Ag2 K1 Zn5 (space group Immm); ML-r²SCAN; average interband dielectric loss factor ε″ over the 800–2500 nm band: 42
BaIn9Pd2Pt5 (space group I41md); ML-r²SCAN; average interband dielectric loss factor ε″ over the 800–2500 nm band: 46
Al6In2GaCu3 (space group I4/mmm); ML-r²SCAN; average interband dielectric loss factor ε″ over the 800–2500 nm band: 57
Ba2 Ga7 Pd1 (space group P4mm); ML-r²SCAN; average interband dielectric loss factor ε″ over the 800–2500 nm band: 36
Cu2 V1 Zr3 (space group Pmc2_1); ML-r²SCAN; average interband dielectric loss factor ε″ over the 800–2500 nm band: 47
Al1 Pd2 Ti1 (space group Pmmn); ML-r²SCAN; average interband dielectric loss factor ε″ over the 800–2500 nm band: 33
Sn3Zn2As (space group I4/mmm); ML-r²SCAN+rVV10; average interband dielectric loss factor ε″ over the 800–2500 nm band: 60
ZrGa7Al3 (space group P3m1); ML-r²SCAN; average interband dielectric loss factor ε″ over the 800–2500 nm band: 86